Formula	Method	Electron barrier [eV]
Ag(111) on Si-ended La2SiO5(010) (X1 oxyorthosilicate structure)	ML-r²SCAN+rVV10 with HSE06 band edges	2.43
Ir(111) on Ga2O3(01−12) (corundum structure)	ML-r²SCAN+rVV10 with HSE06 band edges	1.70
Ag(111) on YF3(001) (β-YF3 structure)	ML-r²SCAN+rVV10 with HSE06 band edges	4.49
Cr(110) on ThO2(111) (fluorite structure)	ML-r²SCAN+rVV10 with HSE06 band edges	1.69
tantalum(V) nitride (110)/tungsten(110) interface	ML-r²SCAN+rVV10 with HSE06 band edges	0.35
TiO2-terminated barium titanate (001)/gold(001) interface	ML-r²SCAN+rVV10 with HSE06 band edges	0.38
β-gallia-structured gallium oxide (100)/rhodium(001) interface	ML-r²SCAN+rVV10 with HSE06 band edges	0.72
YLF(112)/scandium trialuminide (111) interface	ML-r²SCAN+rVV10 with HSE06 band edges	3.44
Pb(111) on ZnF2(100) (rutile structure)	ML-r²SCAN+rVV10 with HSE06 band edges	0.29
zinc oxide (10−10)/cobalt(0001) interface	ML-r²SCAN+rVV10 with HSE06 band edges	0.14
lanthanum scandate (100)/cadmium(0001) interface	ML-r²SCAN+rVV10 with HSE06 band edges	2.28
magnesium fluoride (110)/beryllium(0001) interface	ML-r²SCAN+rVV10 with HSE06 band edges	3.21